Estimates, from a fitted model

# ML-estimated Debye temperature Θ_D [K]; ML-estimated average volume per atom [Å^3]; ML-estimated bulk modulus [GPa]
orthorhombic TaSiO (Ima2, no. 46), 453 12.86 220
Cs₃Pb₂, 95.8 49.1 12
LuCoN₂, 413 11.53 190
ZnTiRu2Sb2, 320 17.87 130
ErVMg₄, 294 22.3 51
NbRh₂B₂, 400 11.18 280
Cs₂Cu₃S₄, 197 24.4 30
TmZrO, 340 16.87 130
cubic Al₀.₉₆Zn₀.₀₄ (Fm3̄m, no. 225), 438 16.84 75
V₅SnSi₂, 487 14.36 170
LaFePS, 343 19.75 80
Ca₃.₉Dy₀.₁Pd₄Ge₃, 272 20.8 74
Cr₁.₈₈Fe₀.₁₂GeC, 497 11.30 180
PdZr3S6, 271 20.4 71
TbMo₂Si₂C, 417 15.36 170
trigonal Ge₁.₉₂₈Sb₁.₀₉₂P₀.₇₂₈S₄.₆₄Al₀.₆₁₃ (P3̄m1, no. 164), 243 23.9 29